* Ge₁₂Sb₄Te₈Se₇₆ glass (at.%): ML-r2SCAN+rVV10 (remark: a learned potential made the glass) mean bond length 2.434 Å
* Bi₂O₃–SiO₂ glass (70.9 mol% Bi₂O₃, 29.1 mol% SiO₂): ML-r2SCAN+rVV10 (remark: a learned potential made the glass) mean bond length 2.200 Å